# Surrogate-model predictions for materials that may not exist

We ran ML-r2SCAN+U+rVV10 on FeCu2Cl6 [Ima2] (at T = 300 K) and found that its lattice thermal conductivity κ_pure of isotopically pure material is 0.93 W/(m·K).